{"formula": "Y3CoAl3", "sg": "Imm2", "xc": "ML-r²SCAN", "energy of formation [eV/atom]": -0.37}
{"formula": "glassy AlMgON (37.4 at.% Al, 4.2 at.% Mg, 55 at.% O and 3.5 at.% N)", "xc": "ML-HSE", "remark": "a learned potential made the glass", "estimated gap with tail states [eV]": 4.49}
{"formula": "amorphous Te82Ti18 oxide", "xc": "ML-r²SCAN", "remark": "a learned potential made the glass", "static dielectric constant": 24.2}
{"formula": "CuPt3", "sg": "Pm-3m", "xc": "ML-r²SCAN", "mean linear thermal expansion at 300 K [ppm/K]": 10.6}